1. C3 O7 Os1 [#63]: ML-r²SCAN first-moment Debye temperature 1225 K
2. Ag1 As2 Fe3 [#194]: ML-r²SCAN intensity reflection coefficient at 650 nm 53 %
3. K2 Ni3 O14 Si5 [#2]: ML-r2SCAN+U elastic modulus (E) 103 GPa
4. MnAs2O4 [P42/m], at 300 K: ML-r2SCAN+U median velocity of the phonons responsible for heat conduction 2.3 km/s